Output of a DFT surrogate for known or invented materials.

compound & space group & case & theory & remark & result \\
\hline
amorphous Al2O3–Y3Al interface & - & - & ML-r2SCAN meta-GGA & a learned potential made the glass & work of separation W_sep without relaxation 3.65 J m⁻² \\
LaOs2 on an AlGaAs2 (001) substrate & - & - & ML-r2SCAN with HSE06 band edges & this method failed a lab check & n-type Schottky barrier height 0.60 eV \\
Zn2As2O7 (zinc pyroarsenate) & C2/m, no. 12 & (110) slab & ML-r2SCAN meta-GGA & - & E_surf 0.55 J m⁻² \\
La7Bi8Ru2O19 (110) surface & Pn-3, no. 201 & - & an ML model of the study of adsorption in HSE06+D4 (starting from r2SCAN+rVV10's structures) & - & ΔE_ads(CO) at the HSE06-D4 level -1.70 eV \\
VRh on a Si (111) substrate & - & - & ML-r2SCAN with HSE06 band edges & this method failed a lab check & n-type Schottky barrier height 0.54 eV \\
junction between InxGa1−xAs (x = 0.5) and InxAl1−xAs (x = 0.25) (substrate: In0.75Al0.25As(001)) & - & - & ML-HSE06 + SOC & this method failed a lab check & Ec(second layer) - Ec(first layer) 0.83 eV \\
Li10Au3Mg4GaAl2As10 (101) surface & C222, no. 21 & - & ML-r2SCAN meta-GGA & - & ionization energy 4.10 eV \\
CaIn2O4 (calcium indate) & Pnma, no. 62 & - & ML-r2SCAN+U & - & predicted band gap 2.65 eV \\
CsRbCdSiSe4 & I222 & - & ML-r2SCAN+rVV10 & - & r2SCAN-BTE orientationally averaged lattice thermal conductivity at 300 K in the isotopically pure limit 0.80 W m-1 K-1 \\
Ta-terminated CuAl2-type Ta2B (001)–Ru (0001) interface & - & - & ML-r2SCAN+rVV10 & this method failed a lab check & work of separation W_sep 5.88 J m⁻² \\
CaCuCoB6 & Imm2, no. 44 & - & ML-r2SCAN meta-GGA & - & shear modulus G 150 GPa \\
NiIn2Se4 & Fd-3m, no. 227 & - & ML-r2SCAN+rVV10 & - & formation enthalpy -0.51 eV atom⁻¹ \\